- SnGeTe4POsS4 [P1, no. 1]: ML-r2SCAN meta-GGA hole effective mass mh* 1.8 m_e
- TlPb2InSe4 [C2/m], carriers: holes: ML-HSE06 with spin-orbit coupling where it matters, averaged at 300 K, over all directions HSE06 mean hole effective mass mh* 0.27 m_e
- Sr3NbAs3O [Pnma]: ML-r2SCAN+rVV10 hole effective mass mh* 1.0 m_e
- FrSc5Te8 [P-3]: ML-r2SCAN meta-GGA hole effective mass mh* 0.4 m_e
- MnNiO3 [P-1, no. 2]: ML-r2SCAN+U hole effective mass mh* 4 m_e
- Li2CuI2O7 [Pbcm, no. 57]: ML-r2SCAN+U hole effective mass mh* 10 m_e
- LiNbCoIn [F-43m, no. 216]: ML-r2SCAN meta-GGA hole effective mass mh* 0.8 m_e
- TlIn3S3 [Pnnm]: ML-r2SCAN meta-GGA hole effective mass mh* 0.6 m_e
- Ba3SrCl8 [P-3c1]: ML-r2SCAN+rVV10 hole effective mass mh* 2.8 m_e
- Ca3S4 [C2/m, no. 12]: ML-HSE06 with spin-orbit coupling where it matters, averaged at 300 K HSE06 mean hole effective mass mh* 1.0 m_e
- C7H16N6O3 [P-1, no. 2]: ML-r2SCAN+rVV10 hole effective mass mh* 9 m_e
- C10H9BrAs4S [P-1, no. 2]: ML-r2SCAN+rVV10 hole effective mass mh* 5 m_e
- ordered ThSi0.6Ge0.4C2 [I-42d, no. 122]: ML-r2SCAN meta-GGA hole effective mass mh* 1.0 m_e
- CrSeI [Pmmn, no. 59]: ML-r2SCAN+rVV10 hole effective mass mh* 0.6 m_e
- BaNbMoO6 [P-31c]: ML-r2SCAN meta-GGA hole effective mass mh* 5 m_e
- Ti3Fe2SnF22 [P-43n, no. 218]: ML-r2SCAN+U hole effective mass mh* 21 m_e
- SrSc4CdO8 [P1]: ML-r2SCAN meta-GGA hole effective mass mh* 4 m_e
- KTlPu2Cl8 [P2/m, no. 10]: ML-r2SCAN+rVV10 hole effective mass mh* 33 m_e
- C15H15BrF2O3 [P-1, no. 2]: ML-r2SCAN+rVV10 hole effective mass mh* 12 m_e
- AgGaSiSe4 [I-4, no. 82]: ML-r2SCAN+rVV10 hole effective mass mh* 1.2 m_e
- NaLiGeWN4 [I-4, no. 82]: ML-r2SCAN meta-GGA hole effective mass mh* 1.9 m_e
- Sr2YCoO5 [Pnma]: ML-r2SCAN meta-GGA hole effective mass mh* 8 m_e
- AlGa2FeCo2O9 [Fdd2, no. 43]: ML-r2SCAN+U hole effective mass mh* 6 m_e
- ordered Rb0.5Li0.5SrAs [Pna2_1, no. 33]: ML-r2SCAN+rVV10 hole effective mass mh* 1.2 m_e
- AgCdCl3 [C2/m]: ML-r2SCAN+rVV10 hole effective mass mh* 2.8 m_e
- Mg(CH2F5)2·4H2O [P-1, no. 2]: ML-r2SCAN+rVV10 hole effective mass mh* 27 m_e
- MnFe2TcO6 [R3, no. 146]: ML-r2SCAN+U hole effective mass mh* 5 m_e
- Si4Sn2Se3O16 [P2_1, no. 4]: ML-r2SCAN+rVV10 hole effective mass mh* 6 m_e
- Sr4Y2Zn3Ge3Se15 [Fmmm, no. 69]: ML-r2SCAN+rVV10 hole effective mass mh* 1.5 m_e
- SrCa14Po3Se9S3 [P-1]: ML-r2SCAN meta-GGA hole effective mass mh* 0.8 m_e
- FASI [Amm2, no. 38]: ML-r2SCAN meta-GGA hole effective mass mh* 0.27 m_e
- Rb2VTe3 [Cc, no. 9]: ML-r2SCAN+rVV10 hole effective mass mh* 5 m_e